ML-r2SCAN meta-GGA predicts that Cu3Pd3Se8 (I41/a) has an energy of formation of -0.24 eV per atom.
ML-r2SCAN+rVV10 predicts that Ba3CaCe3ThAs8 (R-3m) has an energy of formation of -1.52 eV per atom.